Estimates for ideal, clean interfaces

ML-predicted r2SCAN+rVV10 run on α-Mg3Sb2 (0001) covered by tetragonal TaP (001) (remark: this method failed a lab check: work of separation) finished: ideal work of separation = 2.5 J/m2
ML-predicted r2SCAN+rVV10 run on F-43m InSb(110) on Pnma YF3(111) finished: ideal work of separation = 0.46 J/m2